| Formula | Symmetry | Method | Absorption of a small sphere in water (700 to 1350 nm) [μm²/μm³] |
|---|---|---|---|
| Cu2Ag2ZrMg2Sc | #115 | ML-r2SCAN meta-GGA | 6.84 |
| Ti4Cu3CeY2 | #115 | ML-r2SCAN meta-GGA | 4.92 |